Predictions of a model fitted to DFT for materials that may not exist (not calculations):

ML-r2SCAN meta-GGA gives Pt and Ti on each other's sites in Zr2TiSiSb2Pt15 in Cm, #8 (charge: 0) an energy required to interchange two atoms on nearby lattice sites of 1.43 eV.

ML-r2SCAN meta-GGA predicts that Zn and Mg on each other's sites in ZnMg2Pb in Fm-3m, #225 (charge: 0) has an energy required to interchange two atoms on nearby lattice sites of 0.15 eV.

ML-r2SCAN+rVV10 predicts that Ca and Te on each other's sites in Ca3GeTe4 in R-3m, #166 (charge: 0) has an energy required to interchange two atoms on nearby lattice sites of 6.65 eV.

ML-r2SCAN meta-GGA predicts that Ge and Co on each other's sites in Sr4Zn3Co3Ge2 in Pm-3m (charge: 0) has an energy required to interchange two atoms on nearby lattice sites of 1.42 eV.

ML-r2SCAN+rVV10 predicts that Sr and Se on each other's sites in SrSe in Fm-3m (charge: 0) has an energy required to interchange two atoms on nearby lattice sites of 10.66 eV.

ML-r2SCAN meta-GGA predicts that Ir and Au on each other's sites in Y2IrAu in P4/mmm, #123 (charge: 0) has an energy required to interchange two atoms on nearby lattice sites of 0.22 eV.

ML-r2SCAN meta-GGA predicts that Rh and Si on each other's sites in Si2BPt3Rh6 in P2/m, #10 (charge: 0) has an energy required to interchange two atoms on nearby lattice sites of 2.01 eV.

ML-r2SCAN meta-GGA predicts that Ga and Mn on each other's sites in La2MnGaAs2O2 in P-4m2, #115 (charge: 0) has an energy required to interchange two atoms on nearby lattice sites of 0.54 eV.

ML-r2SCAN meta-GGA predicts that Ir and Pa on each other's sites in Pa3IrC4 in Immm, #71 (charge: 0) has an energy required to interchange two atoms on nearby lattice sites of 4.27 eV.

ML-r2SCAN meta-GGA predicts that Tl and Mo on each other's sites in TlMo6Se8 in P-62m, #189 (charge: 0) has an energy required to interchange two atoms on nearby lattice sites of 3.86 eV.

ML-r2SCAN meta-GGA gives Ca and Sc on each other's sites in Ca3ScNi8 in R3m, #160 (charge: 0) an energy required to interchange two atoms on nearby lattice sites of 0.00 eV.

ML-r2SCAN meta-GGA gives Te and Hf on each other's sites in Hf3Te in P42/n, #86 (charge: 0) an energy required to interchange two atoms on nearby lattice sites of 2.53 eV.

ML-r2SCAN meta-GGA gives Fe and Si on each other's sites in iron silicon sulfide in P-42m, #111 (charge: 0) an energy required to interchange two atoms on nearby lattice sites of 1.77 eV.

ML-r2SCAN meta-GGA gives Mo and Pd on each other's sites in CuGe2Mo3Pd16 in Pnma, #62 (charge: 0) an energy required to interchange two atoms on nearby lattice sites of 0.93 eV.

ML-r2SCAN meta-GGA gives K and Co on each other's sites in K2CoO3 in Cmcm (charge: 0) an energy required to interchange two atoms on nearby lattice sites of 3.50 eV.

ML-r2SCAN meta-GGA gives Ga and As on each other's sites in AlGa3As3N in P-1, #2 (charge: 0) an energy required to interchange two atoms on nearby lattice sites of 2.20 eV.